Calculated results with some random noise added

We ran approximate HSE on the (W_Hf–O_i) defect complex in m-HfO2 (remark: W_Hf–O_i(+2) is lower with its parts further apart) and found that its transition level above valence band (+3/+2) is 0.67 eV.

When La on Al's site next to Y on Al's site in α-Al2O3 (R-3c) is calculated with approximate HSE, the binding energy (positive if they attract) (La_Al(0) + Y_Al(0) → La_Al–Y_Al(0)) is -0.08 eV.

We ran approximate HSE on the (F_O–La_Zr) defect complex in monoclinic ZrO2 (P2_1/c) and found that its transition level above valence band (+1/0) is 0.38 eV.

We ran approximate HSE on C on N's site next to Mn on Ga's site in wurtzite GaN (P63mc) and found that its transition level below conduction band (0/-1) is 1.53 eV.

We ran approximate HSE on the (W_Hf–Y_Hf) defect complex in monoclinic ordered Hf0.5Zr0.5O2 (Pc) (ordered mixed crystal) (remark: some electrons of W_Hf–Y_Hf(-4) may be the host's own; some electrons of W_Hf(-3) may be the host's own) and found that its binding energy (positive if they attract) (W_Hf(-3) + Y_Hf(-1) → W_Hf–Y_Hf(-4)) is -0.39 eV.

When Ru migration by the interstitial mechanism in BeO (P63mc) (wurtzite, charge +2) is calculated with approximate r²SCAN, the migration barrier (in all three dimensions) is 2.96 eV.

We ran approximate HSE on the (B_Si–Sc_Si) defect complex in 4H-SiC and found that its binding energy (positive if they attract) (B_Si(-1) + Sc_Si(-1) → B_Si–Sc_Si(-2)) is -0.49 eV.

We ran approximate HSE on Li on Ga's site next to Li on Ga's site in β-Ga2O3 (C2/m) and found that its binding energy (positive if they attract) (Li_Ga(-2) + Li_Ga(-1) → Li_Ga–Li_Ga(-3)) is 0.47 eV.

When N on O's site next to Ti on In's site in bixbyite In2O3 (Ia-3) is calculated with approximate HSE, the transition level above valence band (+2/0) is 1.77 eV.

When Ga on Si's site next to interstitial C in diamond cubic Si (Fd-3m) is calculated with approximate HSE (remark: the host may rearrange around Ga_Si–C_i(+1)), the binding energy (positive if they attract) (Fermi level at the valence band's top) is 0.88 eV.

We ran approximate HSE on the (Al_Si–O_N) defect complex in β-Si3N4 (remark: the host may rearrange around O_N(0)) and found that its binding energy (positive if they attract) (between neutral defects) is 4.87 eV.